Estimated by a model fitted to DFT

ML-predicted HSE06 gives a Fe_{Sc}-Mg_{Sc} pair in cubic Sc2O3 a binding energy of the complex (energy released on pairing) for neutral defects of 0.7 eV.
ML-estimated HSE06 gives a Sn_{Ga}-W_{Ga} pair in β-Ga2O3 (C2/m, monoclinic) (remark: shallow levels aren't counted) a (4+/3+) thermodynamic transition level below the conduction band edge of 2.71 eV.
ML-estimated HSE06 predicts that a Ti_{Hf}-Zn_{Si} pair in hafnon (HfSiO4) has a binding energy of the complex (energy released on pairing) for Ti_{Hf}′′ + Zn_{Si}′′ → (Ti_{Hf}–Zn_{Si})′′′′ of -1.33 eV.
estimated HSE06 gives a F_{S}-K_{Mo} pair in 2H-MoS2 a binding energy of the complex (energy released on pairing) for F_{S}^• + K_{Mo}′ → (F_{S}–K_{Mo})^× of 2.35 eV.
estimated HSE06 predicts that substitutional Ge on the Ce site adjacent to Mn in an interstitial position in ceria (CeO2) (Fm-3m) has a binding energy of the complex (energy released on pairing) for Fermi energy at mid-gap of 1.28 eV.
ML-predicted HSE06 gives a P_{Sn}-Si_{O} pair in alpha-SnO (P4/nmm, tetragonal) (remark: shallow levels aren't counted) a (3+/+) thermodynamic transition level above the valence band edge of 0.51 eV.
ML-predicted HSE06 predicts that a vacancy of Si next to interstitial N in zinc-blende SiGe (F-43m) (an ordered alloy) (remark: shallow levels aren't counted) has a (−/2−) thermodynamic transition level above the valence band edge of 0.98 eV.
surrogate HSE06 predicts that F on N's site next to Mg on B's site in h-BN (P63/mmc) (remark: shallow levels aren't counted) has an acceptor ionization energy (0/−) of 4.18 eV.
ML-estimated HSE06 predicts that a Ge_{Cu}-Sn_{Cu} pair in cubic Cu2O (Pn-3m, cubic) (remark: shallow levels aren't counted) has a donor ionization energy (+/0) of 0.84 eV.
surrogate HSE06 gives a Nb_{In}-Sb_{In} pair in bixbyite In2O3 a binding energy of the complex (energy released on pairing) for Fermi level at the host's own trapped hole's level of -1.19 eV.
ML-HSE06 predicts that migration of the P interstitial in AlAs (1- charge state) has a migration barrier of 1.06 eV.
ML-HSE06 predicts that a La_{Hf}-P_{Hf} pair in o-HfO2 (Pca2_1, orthorhombic) has a binding energy of the complex (energy released on pairing) for Fermi level at the host's own trapped hole's level of 0.68 eV.
surrogate HSE06 gives a Cu_{Zr}-Mn_{i} pair in monoclinic HfZrO4 (Pc, monoclinic) (alloy in an ordered configuration) a binding energy of the complex (energy released on pairing) for Fermi energy at the conduction band edge of 0.16 eV.
surrogate HSE06 gives a Li_{Mg}-Sr_{Mg} pair in MgO a binding energy of the complex (energy released on pairing) for Li_{Mg}′ + Sr_{Mg}^× → (Li_{Mg}–Sr_{Mg})′ of 0.2 eV.
estimated HSE06 gives Ba on Zr's site next to Mg on Zr's site in monoclinic ZrO2 (P21/c) a binding energy of the complex (energy released on pairing) for neutral defects of 1.62 eV.
ML-HSE06 predicts that an As_{O}-Si_{O} pair in ZnO has a binding energy of the complex (energy released on pairing) for As_{O}^• + Si_{O}^× → (As_{O}–Si_{O})^• of 1.99 eV.